Estimated by a model fitted to DFT

| Compound | Theory | Remark | Separation work [J m-2] |
|---|---|---|---|
| HfC(100) [Fm-3m] grown on Sc4C3(100) [I-43d] | estimated r²SCAN+rVV10 | this method failed a lab check: work of separation | 2.33 |